# Properties predicted by machine learning for real and hypothetical materials (not first-principles results)

double-layer MoO2Cl2; ML-r²SCAN+rVV10 (remark: this method failed a lab check); work of adhesion (Wad): 0.199 J m-2
double-layer MgCu3Br2(SH)6; ML-r²SCAN+rVV10 (remark: this method failed a lab check); work of adhesion (Wad): 0.351 J m-2